ML-r²SCAN gives intermetallic Ce2Ga2In (P4/mbm, #127) an imaginary part of the interband dielectric function at 0.75 eV of 44.2.

ML-r2SCAN+rVV10 gives Si2PbSe3S3 (C2/m, #12) a bulk modulus (K) of 19 GPa.

ML-r²SCAN gives Y5In2Cu4Sn9Pt4 (P3m1) an imaginary part of the interband dielectric function at 1.5 eV of 25.9.

ML-r2SCAN+rVV10 with HSE06 band edges gives Fddd Ag2SO4(001) on F-43m AlP(100) a conduction band lineup (Ag2SO4 measured from AlP) of -0.44 eV.